compound	space group	case	method	remark	result
Pb2TeO6	#149	-	ML-r²SCAN+rVV10	-	predicted electronic band gap 1.77 eV
Ba3In2O6(001) on a Bi2Se3O10(11-1) substrate	-	-	ML-r²SCAN+rVV10 with HSE06 band edges	-	VBO (film − the substrate) 1.44 eV
Ba2SrMoO6	#225	neutral point defect V_Sr, Sr-rich	ML-r²SCAN+U	-	E_form 7.73 eV
K2NaF3	#71	-	ML-DFT-HSE06	-	predicted electronic band gap 8.20 eV
Pb2TaF8	#39	-	ML-DFT-r2SCAN	-	formation energy -2.99 eV per atom
iron-hafnium-boron glass (74 at.% Fe, 6 at.% Hf and 20 at.% B)	-	-	ML-DFT-r2SCAN	a learned potential made the glass; the modulus is about 15% above a fully relaxed glass's	Young's modulus E 167 GPa
La21.7Al14.6Ti1.6Si1.6O60.6 glass	-	-	ML-DFT-r2SCAN	a learned potential made the glass	form. energy -3.43 eV per atom
BaMg9Ga3	#12	-	ML-DFT-r2SCAN	-	G 27.4 GPa
Al22.8Si8.8Mg8.4O60.1 glass	-	-	ML-DFT-HSE06	a learned potential made the glass	predicted electronic gap counting tail states 5.22 eV
Ca4Pt3Ni	#25	-	ML-DFT-r2SCAN	-	formation energy -0.75 eV per atom
YbOCl (ytterbium oxychloride)	#129	point defect Cl_i, in the growth environment that most promotes this defect	ML-r²SCAN+rVV10 with HSE06 band edges	further charges may be stable	ΔHf (EF = E_VBM + Eg/2) 3.39 eV
Sn2GeSe4	P21/c	-	ML-r²SCAN+rVV10	-	hole eff. mass 0.81 m₀